Surrogate-model predictions

According to estimated r2SCAN+rVV10, YRh2(110)/ruthenium diantimonide (110) (remark: this method failed a lab check: work of separation) has a work per unit area to separate the interface into two free surfaces of 2.74 J/m².

At the estimated r2SCAN+rVV10 level, chromium aluminum carbide (0001)/potassium nickel trifluoride (100) (remark: this method failed a lab check: work of separation) shows a work per unit area to separate the interface into two free surfaces of 1.01 J/m².

At the estimated r2SCAN+rVV10 level, magnesium orthosilicate (101)/magnesium aluminate (100) shows a work per unit area to separate the interface into two free surfaces of 2.42 J/m².

At the estimated r2SCAN+rVV10 level, zinc pyrovanadate (110)/rhodium(III) oxide (001) shows a work per unit area to separate the interface into two free surfaces of 1.32 J/m².

At the estimated r2SCAN+rVV10 level, cerium(001) bonded to rhombohedral perovskite-type lanthanum aluminate (11−20) (remark: this method failed a lab check: a work of adhesion's change between two substrates) shows a reversible work per unit area to separate the interface into two free surfaces of 2.06 J/m².

According to estimated r2SCAN+rVV10, NbRuSb(110)/zinc telluride (100) has a work per unit area to separate the interface into two free surfaces of 1.27 J/m².

At the estimated r2SCAN+rVV10 level, P4/mmm MnPt(101) on P42/mnm CrO2(100) shows a work per unit area to separate the interface into two free surfaces of 2.42 J/m².

According to estimated r2SCAN+rVV10, niobium(111)/silicon(100) (remark: this method failed a lab check: work of separation) has a work per unit area to separate the interface into two free surfaces of 4.34 J/m².

At the estimated r2SCAN+rVV10 level, tetragonal molybdenum dioxide (101)/KNdS2(10-14) (remark: this method failed a lab check: work of separation) shows a work per unit area to separate the interface into two free surfaces of 0.96 J/m².

At the estimated r2SCAN+rVV10 level, tellurium dioxide (110)/magnesium antimonide (0001) shows a work per unit area to separate the interface into two free surfaces of 0.97 J/m².

At the estimated r2SCAN+rVV10 level, SrNb4O6(001)/tantalum(110) shows a work per unit area to separate the interface into two free surfaces of 2.19 J/m².

According to estimated r2SCAN+rVV10, tetragonal yttrium disilicide (103)/tantalum phosphide (001) has a work per unit area to separate the interface into two free surfaces of 3.75 J/m².

According to estimated r2SCAN+rVV10, beryllium(0001) bonded to tungsten carbide-type molybdenum monocarbide (10−11) (remark: this method has passed no lab check, and failed one on pairs that react) has a reversible work per unit area to separate the interface into two free surfaces of 3.95 J/m².

At the estimated r2SCAN+rVV10 level, tetrairon nitride (100)/Ti2AlN(0001) shows a work per unit area to separate the interface into two free surfaces of 5.04 J/m².

According to estimated r2SCAN+rVV10, zirconium monosilicide (001)/Pm(0001) has a work per unit area to separate the interface into two free surfaces of 2.47 J/m².

At the estimated r2SCAN+rVV10 level, Cu3Au(110)/aluminum antimonide (110) (remark: this method failed a lab check: work of separation) shows a work per unit area to separate the interface into two free surfaces of 1.62 J/m².

At the estimated r2SCAN+rVV10 level, dimolybdenum boride (001)/tantalum hemicarbide (01-11) shows a work per unit area to separate the interface into two free surfaces of 5.02 J/m².

At the estimated r2SCAN+rVV10 level, SrIn2P2(0001)/copper gallium oxide (01-12) shows a work per unit area to separate the interface into two free surfaces of 1.03 J/m².

At the estimated r2SCAN+rVV10 level, sodium(100)/SrTl(111) shows a work per unit area to separate the interface into two free surfaces of 0.84 J/m².

According to estimated r2SCAN+rVV10, R-3m SrCN2(01-12) on Pnma Sb2S3(100) has a work per unit area to separate the interface into two free surfaces of 0.4 J/m².

According to estimated r2SCAN+rVV10, Y2BiO2(001)/zirconium monogermanide (110) has a work per unit area to separate the interface into two free surfaces of 1.89 J/m².

At the estimated r2SCAN+rVV10 level, palladium monotelluride (10-10)/rubidium hexachlorostannate (110) (remark: this method failed a lab check: work of separation) shows a work per unit area to separate the interface into two free surfaces of 0.2 J/m².

According to estimated r2SCAN+rVV10, P4/mmm MnAl(001) on Pbcn FeAl3Si2(100) has a work per unit area to separate the interface into two free surfaces of 3.3 J/m².

At the estimated r2SCAN+rVV10 level, molybdenum diboride (10-14)/LiZn(100) shows a work per unit area to separate the interface into two free surfaces of 2.39 J/m².

According to estimated r2SCAN+rVV10, Zr3Si(110)/Ta2AlC(0001) has a work per unit area to separate the interface into two free surfaces of 4.56 J/m².

At the estimated r2SCAN+rVV10 level, CuPd(110) bonded to CrB-type vanadium monoboride (111) (remark: this method has passed no lab check, and failed one on pairs that react) shows a reversible work per unit area to separate the interface into two free surfaces of 4.07 J/m².

At the estimated r2SCAN+rVV10 level, P4/nmm ThOTe(001) on F-43m ThNiSn(100) shows a work per unit area to separate the interface into two free surfaces of 0.94 J/m².

At the estimated r2SCAN+rVV10 level, lithium bromide (110)/potassium hexachlorostannate (110) shows a work per unit area to separate the interface into two free surfaces of 0.19 J/m².

At the estimated r2SCAN+rVV10 level, CuZn(110) on MoO3(100) (molybdite structure) (remark: this method failed a lab check: a work of adhesion's change between two substrates) shows a reversible work per unit area to separate the interface into two free surfaces of 0.83 J/m².

According to estimated r2SCAN+rVV10, I4/mmm TiAl3(101) on I4/m Nb5Se4(100) has a work per unit area to separate the interface into two free surfaces of 1.27 J/m².

According to estimated r2SCAN+rVV10, ruthenium(10-10)/scandium digermanide (021) has a work per unit area to separate the interface into two free surfaces of 3.88 J/m².

At the estimated r2SCAN+rVV10 level, LaGa2(0001)/scandium digermanide (010) shows a work per unit area to separate the interface into two free surfaces of 2.79 J/m².